Surrogate-model predictions

1. MgCu2-type HfMo₂ (100)/CuAu-type NbIr (100): ML-estimated r2SCAN+rVV10 work of separation 5.59 J/m²